Estimated by a model fitted to DFT

1. LiC(101) [Immm] with a Co2AlSi2(11-20) [P-3m1] overlayer: ML-r2SCAN+rVV10 (remark: this method failed a lab check: work of separation) work of separation 0.67 J m⁻²
2. Ag3Sn(001) [Pmmn] with a Zr5Te4(110) [I4/m] overlayer: ML-r2SCAN+rVV10 work of separation 1.08 J m⁻²
3. Pm-3m NbO(110) on Pm-3m BaZrO3(110): ML-r2SCAN+rVV10 (remark: this method failed a lab check: work of separation) work of separation 2.4 J m⁻²
4. R-3m NaScO2(10-14) on Fd-3m Si(110): ML-r2SCAN+rVV10 work of separation 0.91 J m⁻²
5. SrCeN2(10-14) [R-3m] with a K2Se(110) [Fm-3m] overlayer: ML-r2SCAN+rVV10 work of separation 0.67 J m⁻²
6. CaNb2O4(010) [Pbcm] with a MoO2(10-1) [P21/c] overlayer: ML-r2SCAN+rVV10 (remark: this method failed a lab check: work of separation) work of separation 1.86 J m⁻²
7. SnTe(100) [Fm-3m] with a CaSO4(010) [Cmcm] overlayer: ML-r2SCAN+rVV10 work of separation 0.23 J m⁻²
8. NiAl(110) on LiYF4(112) (scheelite structure): ML-r2SCAN+rVV10 (remark: this method failed a lab check: a work of adhesion's change between two substrates) work of separation 0.48 J m⁻²
9. Ba3V2O8(0001) [R-3m] with a LaPt2(111) [Fd-3m] overlayer: ML-r2SCAN+rVV10 (remark: this method failed a lab check: work of separation) work of separation 1.75 J m⁻²
10. Pt(111) [Fm-3m] with a ScRh3(100) [Pm-3m] overlayer: ML-r2SCAN+rVV10 work of separation 4.68 J m⁻²
11. AlF3(0001) [R-3c] with a Ta(110) [Im-3m] overlayer: ML-r2SCAN+rVV10 (remark: this method failed a lab check: work of separation) work of separation 1.22 J m⁻²
12. Cu(111) in contact with NaCl(110): ML-r2SCAN+rVV10 (remark: this method failed a lab check: a work of adhesion's change between two substrates) work of separation 0.56 J m⁻²
13. Hf(10-11) [P63/mmc] with a Pt2B(0001) [P63/mmc] overlayer: ML-r2SCAN+rVV10 work of separation 4.93 J m⁻²
14. Ce(001) in contact with Al-terminated Ti2AlN(0001): ML-r2SCAN+rVV10 (remark: this method has passed no lab check, and failed one on pairs that react) work of separation 2.43 J m⁻²
15. Nb4O5(101) [P42/nmc] with an Ag(111) [Fm-3m] overlayer: ML-r2SCAN+rVV10 work of separation 1.42 J m⁻²
16. I4/mmm Ba2ZrO4(001) on I4/mcm TlSe(211): ML-r2SCAN+rVV10 work of separation 0.48 J m⁻²